ML estimates for known or invented materials (not calculations):

ML-r2SCAN+rVV10 predicts that a (20-1)-oriented Cs2PbCl4 surface in C2/m, No. 12 has an ionisation energy of 5.86 eV.